Properties predicted by machine learning for known or invented materials (not first-principles results).

Formula  Symmetry  Case  Method  Remark  Result
Rb2HCrB4·2H2O  P21/c  -  ML-r²SCAN  -  effective mass (holes) 15 m0
sodium calcium lutetium fluoride (NaCaLuF₆)  P3, no. 143  -  ML-r²SCAN  -  incompressibility 93 GPa
amorphous SnAlTaZnOx (Sn:Al:Ta:Zn = 67:14:10:9)  -  -  ML-r²SCAN  a learned potential made the glass  static dielectric constant 14
amorphous HfAlTiLaOx (Hf:Al:Ti:La = 44:29:14:13)  -  -  ML-r²SCAN  a learned potential made the glass  static dielectric constant 18
zinc platinum fluoride (ZnPtF₆)  P1̄, no. 2  neutral vacant Zn site, at the Zn-rich extreme  ML-r²SCAN  -  defect formation enthalpy ΔH_f 7.4 eV
SbBO3  Cc  (221) surface, from the bulk band edges  ML-r²SCAN  -  ionization potential (IP) 6.9 eV
lithium tantalum niobium oxide (Li₂TaNbO₆)  R3, no. 146  Cl dopant on an O site  ML-HSE06  further charges may be stable  (+/0) charge transition level above the VBM 4.4 eV
Ca4P2Te  I-42d  temperature: 300  ML-r²SCAN  -  isotopically pure average lattice thermal conductivity at 300 K (r2SCAN, BTE) 1.9 W/(m·K)